Estimated by a model fitted to DFT

formula	method	remark	work per unit area to separate the interface into two free surfaces [J/m²]
tetragonal SrGa₄(101) on a rhombohedral Bi(0001) substrate	estimated r2SCAN+rVV10	-	0.8
cubic Ir₃Ge₇(110) on a rhombohedral NaInSe₂(101̄4) substrate	estimated r2SCAN+rVV10	this method failed a lab check: work of separation	0.9
Fm-3m Ca(111) on R-3 YI3(0001)	estimated r2SCAN+rVV10	this method failed a lab check: work of separation	0.3
B2 ThTe(100) on a tetragonal ZrS(001) substrate	estimated r2SCAN+rVV10	-	1.9
orthorhombic WP₂(021) on a hexagonal Hf(0001) substrate	estimated r2SCAN+rVV10	-	4.3
cubic LaPd₃(100) on a cubic HfW₂(110) substrate	estimated r2SCAN+rVV10	-	4.7
cubic V₃Sb(100) on a face-centered cubic Pd(111) substrate	estimated r2SCAN+rVV10	-	4.2
hexagonal Sm(0001) on a Co2Si-type Ni₂Ge(100) substrate	estimated r2SCAN+rVV10	-	3.2